Estimates for ideal, clean interfaces

an Al(111) [Fm-3m]/MgSe(100) [Fm-3m] junction was studied in ML-estimated r²SCAN+rVV10 (remark: this method failed a lab check: work of separation), where its separation work equals 0.42 J m⁻².
Within ML-estimated r²SCAN+rVV10, a TaGe2(0001) [P6_222]/NbIr(101) [P4/mmm] junction is found to have a separation work of 4.23 J m⁻².